Approximate values from a learned model for real and hypothetical materials

ML-r²SCAN+rVV10 with HSE06 band edges predicts that monolayer ZrS2 on VTe2 (remark: this method failed a lab check) has a barrier height ΦBn of 0.27 eV. ML-r²SCAN+rVV10 with HSE06 band edges gives an indium(101) contact to molybdenum diselenide monolayer (remark: this method failed a lab check) a barrier height ΦBn of 0.41 eV. ML-r²SCAN+rVV10 with HSE06 band edges predicts that a silver(110) contact to germanium selenide monolayer (remark: this method failed a lab check) has a barrier height ΦBn of 0.74 eV. ML-r²SCAN+rVV10 with HSE06 band edges gives a thallium(0001) contact to phosphorene monolayer (remark: this method failed a lab check) a barrier height ΦBn of 0.29 eV. ML-r²SCAN+rVV10 with HSE06 band edges gives monolayer MoSi2N4 on TaC(100) (remark: this method failed a lab check) a barrier height ΦBn of 0.01 eV. ML-r²SCAN+rVV10 with HSE06 band edges gives an iridium(111) contact to h-BN monolayer (remark: this method failed a lab check) a barrier height ΦBn of 3.76 eV. ML-r²SCAN+rVV10 with HSE06 band edges gives monolayer α-In2Se3 (tetrahedral In down) on Bi(01-12) (remark: this method failed a lab check) a barrier height ΦBn of 0.29 eV. ML-r²SCAN+rVV10 with HSE06 band edges gives a HfSiS contact to gallium selenide monolayer (remark: this method failed a lab check) a barrier height ΦBn of 1.40 eV. ML-r²SCAN+rVV10 with HSE06 band edges predicts that a nickel(110) contact to molybdenum diselenide monolayer (remark: this method failed a lab check) has a barrier height ΦBn of 0.78 eV. ML-r²SCAN+rVV10 with HSE06 band edges predicts that a ruthenium(0001) contact to hafnium diselenide monolayer (remark: this method failed a lab check) has a barrier height ΦBn of 0.26 eV. ML-r²SCAN+rVV10 with HSE06 band edges predicts that a nickel monoaluminide (110) contact to WSSe monolayer (Se side down) (remark: this method failed a lab check) has a barrier height ΦBn of 1.08 eV. ML-r²SCAN+rVV10 with HSE06 band edges predicts that monolayer α-In2Se3 (octahedral In down) on Mg(0001) (remark: this method failed a lab check) has a barrier height ΦBn of -0.30 eV.